Approximate values: calculated results with some random noise added.

Evaluating the formation energy ΔE_f per vacancy for vacancy-assisted diffusion of substitutional indium on platinum sites in Pt with approximate r2SCAN meta-GGA gives about 0.21 eV.
Evaluating the φ_Bp for the Re–ZnO(0001) interface (remark: this method failed its lab check) with approximate r2SCAN with HSE06 band edges gives about 3.60 eV.
Method: approximate r2SCAN meta-GGA; property: shift of the VBO and CBO (In0.5Al0.5As − In0.5Ga0.5As); structure: the In0.5Al0.5As/In0.5Ga0.5As(001) heterojunction with an interfacial P_As defect (0.72×10¹⁴ per cm²); value: 0.00 eV.
Method: approximate HSE06 hybrid DFT; property: binding energy of the complex (positive means attraction) for neutral defects; structure: Li on Zn's site next to Li on Zn's site in zinc-blende ZnSe (F-43m); value: about 0.6 eV.
Within the approximate HSE06 hybrid DFT approximation, the binding energy of the complex (positive means attraction) for neutral defects for the arsenic-silicon pair (As_Ge–Si_Ge) in rutile GeO2 (P4_2/mnm) takes the value 0.1 eV.
The approximate HSE06 hybrid DFT result for the donor level (0/1+) below E_c of a nitrogen atom occupying an oxygen lattice site (N_O) in ZrSiO4 (I4_1/amd) is about 5.23 eV.
Property: valence band offset E_v(BP) − E_v(CaTiO3); system: cubic BP(110) on orthorhombic CaTiO3(001); approximate r2SCAN+rVV10 with HSE06 band edges value: 3.6 eV.
The predicted site energy when replacing aluminum in the interior of Al0.25Ga0.75As, with the main interface site taken as zero for Be_Al or Be_Ga at the Al0.25Ga0.75As/GaAs(001) interface (1.56×10¹⁴ per cm²), using approximate r2SCAN meta-GGA, is 0.08 eV.
When As_Ge on the film side of the a-Ti0.33(Si,Ge)0.67/Si0.5Ge0.5 contact (sample 2, site 5, neighbors: 5 Ti + 1 Ge + 1 Si) is treated with approximate r2SCAN (VASP, unrelaxed, cells: 4, k points: 2), the E_seg relative to the bulk is about -1.03 eV.
If approximate HSE06 hybrid DFT is used for Si on Al's site next to a vacancy of Al in rhombohedral LaAlO3 (R-3c), the resulting metastable double acceptor level (2−/1−) below E_c is about 4.7 eV.
This section concerns Cl_i at the Ge/Si(001) heterointerface (1.69×10¹⁴ per cm²) (remark: another sort of site lies lower), whose dopant segregation energy (interface minus Si bulk) in approximate r2SCAN meta-GGA is about -0.08 eV.
The value we adopt for the approximate r2SCAN meta-GGA barrier to migration along the (0 0 1) plane of Br migration by the interstitial mechanism in WS2 (P63/mmc, bulk 2H, charge -1) (remark: r2SCAN's barrier changed by -0.40 eV from the smaller supercell to the larger, so it may not be converged in the cell's size) is 1.4 eV.
The approximate r2SCAN (Ansatz, unrelaxed) result for the change in n-type Schottky barrier height of Se for Si in plane 3 (site 2, with 4 Si as neighbours) at a contact of amorphous Ti0.50Si0.50 on Si, sample 1 is -0.37 eV.
For a system consisting of Ge on Si's site next to P on Si's site in 4H-SiC (P63mc), the approximate HSE06 hybrid DFT binding energy of the complex (positive means attraction) for neutral defects is -0.18 eV.
